ThBiRu6 [No. 63] by ML-DFT (r2SCAN) => LSPR quality factor −ε′/ε″ (λ = 633 nm) 0.13
Zr4Ga3Zn [No. 47] by ML-DFT (r2SCAN) => LSPR quality factor −ε′/ε″ (λ = 633 nm) 0.02
Th [Im-3m] by ML-DFT (r2SCAN) => LSPR quality factor −ε′/ε″ (λ = 633 nm) 0.81
Hf3NiIrCuAl3 [No. 174] by ML-DFT (r2SCAN) => LSPR quality factor −ε′/ε″ (λ = 633 nm) 0.00
Hf7C5Cl4 [P3m1] by ML-DFT (r2SCAN) => LSPR quality factor −ε′/ε″ (λ = 633 nm) 0.01
Ti3Ir2In3 [No. 63] by ML-DFT (r2SCAN) => LSPR quality factor −ε′/ε″ (λ = 633 nm) 0.01
Pd3CuZn4 [No. 12] by ML-DFT (r2SCAN) => LSPR quality factor −ε′/ε″ (λ = 633 nm) 1.42
Ca12Ga6Al [No. 204] by ML-DFT (r2SCAN) => LSPR quality factor −ε′/ε″ (λ = 633 nm) 0.41
Sr2Zn2Fe2Pd [No. 111] by ML-DFT (r2SCAN) => LSPR quality factor −ε′/ε″ (λ = 633 nm) 0.35
SrCaAu4Zn2 [No. 166] by ML-DFT (r2SCAN) => LSPR quality factor −ε′/ε″ (λ = 633 nm) 1.17
SbCr2Au5 [No. 139] by ML-DFT (r2SCAN) => LSPR quality factor −ε′/ε″ (λ = 633 nm) 0.34
Hf2NiPd [No. 38] by ML-DFT (r2SCAN) => LSPR quality factor −ε′/ε″ (λ = 633 nm) 0.09
TiVMo4 [C2/m] by ML-DFT (r2SCAN) => LSPR quality factor −ε′/ε″ (λ = 633 nm) 0.05
Zr2PdBi3 [P-4m2] by ML-DFT (r2SCAN) => LSPR quality factor −ε′/ε″ (λ = 633 nm) 0.02
Ba2Cu15AgGe2Au7 [Cm] by ML-DFT (r2SCAN) => LSPR quality factor −ε′/ε″ (λ = 633 nm) 0.65
La2CoAuN [No. 65] by ML-DFT (r2SCAN) => LSPR quality factor −ε′/ε″ (λ = 633 nm) 0.15
Zr3Co4Al2 [No. 12] by ML-DFT (r2SCAN) => LSPR quality factor −ε′/ε″ (λ = 633 nm) 0.04
Ag2Ca5 [No. 139] by ML-DFT (r2SCAN) => LSPR quality factor −ε′/ε″ (λ = 633 nm) 2.17
YMgZnAl [No. 47] by ML-DFT (r2SCAN) => LSPR quality factor −ε′/ε″ (λ = 633 nm) 0.04
La2Y5Ga3 [No. 72] by ML-DFT (r2SCAN) => LSPR quality factor −ε′/ε″ (λ = 633 nm) 0.10
LaY5Te6 [No. 12] by ML-r2SCAN+rVV10 => LSPR quality factor −ε′/ε″ (λ = 633 nm) 0.54
Ca3Al2Cu2Pd2 [Cmmm] by ML-DFT (r2SCAN) => LSPR quality factor −ε′/ε″ (λ = 633 nm) 0.95
Hf5Ni2Si [No. 140] by ML-DFT (r2SCAN) => LSPR quality factor −ε′/ε″ (λ = 633 nm) 0.26
CaAg4Au2 [No. 136] by ML-DFT (r2SCAN) => LSPR quality factor −ε′/ε″ (λ = 633 nm) 1.41
Hf2AgMg [No. 123] by ML-DFT (r2SCAN) => LSPR quality factor −ε′/ε″ (λ = 633 nm) 0.20
MgPd4Cu3 [No. 123] by ML-DFT (r2SCAN) => LSPR quality factor −ε′/ε″ (λ = 633 nm) 0.45
Ba3Zr3Zn7Ga6Au3 [No. 46] by ML-DFT (r2SCAN) => LSPR quality factor −ε′/ε″ (λ = 633 nm) 0.07
Y5Sc2Be14Co2Pt [No. 62] by ML-DFT (r2SCAN) => LSPR quality factor −ε′/ε″ (λ = 633 nm) 0.29
Cu2PdAu2 [P-3m1] by ML-DFT (r2SCAN) => LSPR quality factor −ε′/ε″ (λ = 633 nm) 0.69
GaCuAu [No. 12] by ML-DFT (r2SCAN) => LSPR quality factor −ε′/ε″ (λ = 633 nm) 0.89
La4IrMg8 [No. 25] by ML-DFT (r2SCAN) => LSPR quality factor −ε′/ε″ (λ = 633 nm) 0.62
Co3InSn5 [No. 191] by ML-DFT (r2SCAN) => LSPR quality factor −ε′/ε″ (λ = 633 nm) 0.22